Estimated by a model fitted to DFT

ZrO<sub>2</sub> (#137), germanium interstitial migration, tetragonal, charge state 0; ML-estimated HSE; migration barrier: 1.25 eV
rutile GeO<sub>2</sub> (#136), As<sub>O</sub>–Sc<sub>Ge</sub> complex; surrogate HSE (remark: shallow levels aren't counted); (4+/6+) transition level above the valence band: 0.34 eV
AlN, Sn<sub>Al</sub>–Sr<sub>Al</sub> complex; ML-HSE (remark: shallow levels aren't counted); (0/+) donor level above the valence band: 0.85 eV
InGaZnO<sub>4</sub> (#10), Be<sub>Zn</sub>–Ge<sub>In</sub> complex, an ordered alloy; ML-HSE; binding energy of the complex (p-type limit, E<sub>F</sub> = E<sub>v</sub>, energy released on pairing): -0.24 eV